# Predictions of a model fitted to DFT for real and hypothetical materials (not simulated directly)

- Sc6SeO12 (R-3), at 300 K: ML-r²SCAN isotopically pure lattice thermal conductivity 7.1 W/(m K)
- AlHfBO5 (No. 15), for T = 300 K: ML-r²SCAN isotopically pure lattice thermal conductivity 10.6 W/(m K)
- NaNiI3 (No. 194), for T = 300 K: ML-r2SCAN+U+rVV10 isotopically pure lattice thermal conductivity 0.91 W/(m K)
- potassium monoferrite (No. 63), for T = 300 K: ML-r²SCAN isotopically pure lattice thermal conductivity 2.45 W/(m K)